Estimates, from a fitted model

For each compound: ML-estimated formation enthalpy [eV/atom]; ML-estimated thermal conductivity κ [W/(m K)]; ML-estimated bulk modulus [GPa]; ML-estimated atomic volume [Å³]
SrO₂H₂ = -2.01 8 31.8 12.0
IrGe₂ = -0.29 18 166 16.7
ReTl₂Cl₆ = -1.03 0.71 21.7 26
Pt₂Nd₂S₇ = -1.29 4.1 84 20
CrLiO3 = -2.01 2.9 49.7 11.5
AlAu = -0.41 51 124 16.9
BaLa₈ = -0.03 7.7 22.7 40
NiGa₂F₈ = -2.71 4.0 57 11.7
TlCdBr₃O₆ = -0.46 0.9 28.0 18.5
Sn₀.₁₆Pt₀.₈₄O₂ = -0.80 26 233 11.2
CoAs₂.₈₃₂₄P₀.₀₈₇₆ = -0.25 11 128 17.1
YBrO = -3.31 3.9 42.9 20
Ga₇IrLa₃ = -0.69 10 82 21
CdBa₂N₂ = -0.49 1.7 49.4 24
Li8Pd3 = -0.29 100 39.3 14.5
AlGdIr₂ (Fm3̄m) = -0.84 17 164 17.2
K₃H₇Ru = -0.31 1.8 19.6 14.9
GaTiZn₂ = -0.35 51 105 15.2
CsC₃ = 0.11 4.9 22.1 25
TlBF6 = -2.47 1.8 17.5 13.7
FCl = -0.50 1.8 7.7 20
Ir₂Ca₃ (P4₂/mnm) = -0.31 18 70 24
Al₃Nb₂ = -0.40 15 147 16.4
NiAl₂Sr = -0.43 26 59 21
Li₃CN₂ (P4₂/mnm) = -0.69 5.2 46.0 10.2
Na2Ti2O5 = -2.89 2.9 85 12.7
EuC₃ = -0.15 10 66 15.3
Ag₃Se₂ = -0.11 0.38 58 22
ZnSrC₂O₆ = -2.11 2.3 86 11.4
Ca₃O₄ = -2.89 6.3 108 13.7
Tm₃La₁₃O₂₄ = -3.78 3.0 126 17.2
cryolite-type GaNa₃F₆ = -3.07 2.8 47.3 12.3